ML-r2SCAN with HSE06 band edges gives Sr-site La in Sr5Ga6O14 [P21/c, No. 14] (in the growth limit that most favours this defect) (remark: further charges may be stable) an E_form (E_F at midgap) of -0.89 eV.
ML-r2SCAN with HSE06 band edges predicts that Ca on Er's site in TbErAg2Se4 [Cmm2] (in the growth that favours it most) (remark: further charges may be stable) has an E_form (E_F at midgap) of -0.31 eV.
ML-r2SCAN+rVV10 with HSE06 band edges predicts that a Mg-on-Hg antisite in MgHg2Te3 [Imm2, No. 44] (in the growth limit that most favours this defect) (remark: further charges may be stable) has an E_form (E_F at midgap) of -0.02 eV.
ML-r2SCAN with HSE06 band edges predicts that In on Se's site in Hg2Se [Cmcm] (in the growth that favours it most) (remark: further charges may be stable) has an E_form (E_F at midgap) of 1.03 eV.
ML-r2SCAN+rVV10 with HSE06 band edges predicts that a vacant Ba site in Ba3SbAs [P63/mmc, No. 194] (in the growth limit that most favours this defect) (remark: further charges may be stable) has an E_form (E_F at midgap) of 1.58 eV.
ML-r2SCAN+rVV10 with HSE06 band edges gives In-site Ga in InAl2As3 [P3m1, No. 156] (in the growth limit that most favours this defect) (remark: further charges may be stable) an E_form (E_F at midgap) of -0.11 eV.
ML-r2SCAN with HSE06 band edges gives a vacant Si site in AlSi2AsTe6 [R3, No. 146] (in the growth limit that most favours this defect) (remark: further charges may be stable) an E_form (E_F at midgap) of 0.77 eV.
ML-r2SCAN+rVV10 with HSE06 band edges gives a Si-on-Te antisite in Li3In3SiTe4Se4 [P-4, No. 81] (in the growth limit that most favours this defect) (remark: further charges may be stable) an E_form (E_F at midgap) of 2.52 eV.
an ML model of the study of a defect (r2SCAN+rVV10, against HSE06's band edges) gives Te-site N in Cd4Te2SeS [I-42m, No. 121] (remark: further charges may be stable) a formation energy of the defect with the Fermi level at mid-gap, under growth conditions that favour it of 2.92 eV.
ML-r2SCAN with HSE06 band edges gives La-site Mg in lanthanum fluoride molybdate (LaMoO4F) [P21/c, No. 14] (in the growth limit that most favours this defect) (remark: further charges may be stable) an E_form (E_F at midgap) of 1.91 eV.
ML-r2SCAN with HSE06 band edges gives H in an interstitial position in double perovskite Sr2InNbO6 [P21/c, No. 14] (in the growth limit that most favours this defect) (remark: further charges may be stable) an E_form (E_F at midgap) of 0.76 eV.
ML-r2SCAN with HSE06 band edges gives Pb in an interstitial position in SnO(SeO3) [Ima2, No. 46] (in the growth limit that most favours this defect) (remark: further charges may be stable) an E_form (E_F at midgap) of 2.17 eV.